The numbers that follow are not calculations or measurements: all are machine-learned estimates of what the specified method would give. Some random noise has been added.

The binding energy (positive if they attract) (between neutral defects) that estimated HSE assigns to Zr at an interstitial site adjacent to Li on the Si site (Zr(i)–Li(Si)) in 3C-SiC (F-43m) is 8.9 eV.
The entry for an adsorbed Pt atom and one As atom in place of a host Mo atom in adjacent positions in the monolayer MoS$_2$ lattice (remark: all defects neutral) records the estimated HSE pair binding energy as about 2.79 eV.
Estimated E_bind (neutral defects, positive = bound) for a Ba_{Ga}-Cr_{Ga} pair in wurtzite GaN (estimated HSE): 1.7 eV.
Estimated HSE predicts the association energy (neutral pair from neutral constituents, positive if bound) for substitutional Be on the Al site complexed with substitutional P on the Al site (Be_Al–P_Al) in alpha-Al₂O₃ to be 7.4 eV.
Density functional theory with estimated HSE puts the binding energy of the complex for neutral pair from neutral constituents (positive = bound) for Cl_{i}–Sb_{Si} in zinc-blende SiC at 1.7 eV.
According to estimated HSE, the binding energy (positive if they attract) (between neutral defects) for a complex of Na in an interstitial position and a Pd atom occupying a Si lattice site (Na_i–Pd_Si) in β-Si3N4 (P63/m) equals 5.3 eV.
With exchange and correlation described by estimated HSE, the binding energy for neutral defects (isolated defects minus complex) for H on As's site next to Ti on B's site in cubic BAs (F-43m) is 3.8 eV.
Based on estimated HSE, the defect-pair binding energy for a complex of an adsorbed Ni atom and substitutional Cu on the Te site at nearest-neighbour separation in monolayer MoTe$_2$ (remark: all defects neutral) is estimated at 1.0 eV.
Estimated defect-pair binding energy for a defect pair in monolayer WS$_2$ with the Ti adatom next to the Cr adatom (remark: all defects neutral) (estimated HSE): 3.7 eV.
[estimated HSE] The binding energy Eb for neutral pair from neutral constituents (positive = bound) for interstitial Mo paired with a Br substitutional on O in A-La2O3 is 0.10 eV.
In the estimated HSE description of the Cl–La complex (Cl_{i}–La_{Ca}) in cubic CaF2, the binding energy Eb for neutral defects (positive means attraction) is 7.50 eV.
